# Properties predicted by machine learning (not simulated directly)

Mo4Zr3(21-37) surface [R-3m, No. 166]; ML-r2SCAN; surface energy per unit area 2.38 J m⁻²
InTi2Au2AgO6(40-1) surface [C2/m, No. 12]; ML-r2SCAN; surface energy per unit area 0.79 J m⁻²
GaGeAs3(110) surface [C2/c, No. 15]; ML-r2SCAN; surface energy per unit area 0.50 J m⁻²
PtAl8(211) surface [I4/mmm, No. 139]; ML-r2SCAN; surface energy per unit area 1.05 J m⁻²
AlLuS3(01-11) surface [P-3m1, No. 164]; ML-r2SCAN+rVV10; surface energy per unit area 0.49 J m⁻²
Bi2PdNd(001) surface [P4/nmm, No. 129]; ML-r2SCAN+rVV10; surface energy per unit area 0.84 J m⁻²
Ga2Pt2Ba(001) surface [P4/nmm, No. 129]; ML-PBEsol; surface energy per unit area 0.87 J m⁻²
SnCs2Te3O12(10-14) surface [R-3m, No. 166]; ML-r2SCAN; surface energy per unit area 1.12 J m⁻²